Estimated by a model fitted to DFT

compound  space group  case  theory  remark  result
monoclinic hafnium dioxide  P21/c  Al atom occupying a Hf lattice site complexed with a Cr interstitial  ML-predicted hybrid DFT (HSE06)  shallow levels aren't counted  (3+/2+) triple donor level above the valence band 1.53 eV
4H-carborundum  P63mc  interstitial Co (Co_i) diffusion, q = 0  ML-predicted hybrid DFT (HSE06)  -  migration barrier 1.52 eV